Machine-learning estimates, not calculations

compound, symmetry, system, method, remark, result
4H-SiC, -, In substituting for C paired with P at a site normally held by C at nearest-neighbour distance, ML-estimated HSE06, -, "complex binding energy, In_C(-1) + P_C(+1) → In_C–P_C(0) 0.25 eV"
monoclinic HfO2, P21/c, Ca on Hf's site next to Si on O's site, surrogate HSE06, shallow levels aren't counted, -2/-3 level relative to the VBM 3.98 eV